Surrogate-model predictions

compound	method	remark	result
TbZn(110) [Pm-3m] on a PtAl(110) [P2_13] substrate	ML-estimated r2SCAN+rVV10	-	ideal work of separation (W_sep) 3.33 J/m^2
PdTe(0001) [P6_3/mmc] on a NaBr(100) [Fm-3m] substrate	ML-estimated r2SCAN+rVV10	this method failed a lab check: work of separation	ideal work of separation (W_sep) 0.3 J/m^2
Cmcm KCuO2(010) on I-42d CuGaSe2(101)	ML-estimated r2SCAN+rVV10	-	ideal work of separation (W_sep) 0.31 J/m^2
Pd2Ge(10-10) [P-62m] on a Mg2Sn(110) [Fm-3m] substrate	ML-estimated r2SCAN+rVV10	this method failed a lab check: work of separation	ideal work of separation (W_sep) 2.1 J/m^2
La(100) [Fm-3m] on a Ta2B(001) [I4/mcm] substrate	ML-estimated r2SCAN+rVV10	-	ideal work of separation (W_sep) 2.96 J/m^2
Re(0001) on IrO2(100) (rutile structure)	ML-estimated r2SCAN+rVV10	this method has passed no lab check, and failed one on pairs that react	separation work 3.83 J/m^2
P-3m1 SiTe2(0001) on P-62m Pd2Si(0001)	ML-estimated r2SCAN+rVV10	-	ideal work of separation (W_sep) 1.36 J/m^2
NbRu(111) [P4/mmm] on a Ni3Sn4(001) [C2/m] substrate	ML-estimated r2SCAN+rVV10	-	ideal work of separation (W_sep) 3.47 J/m^2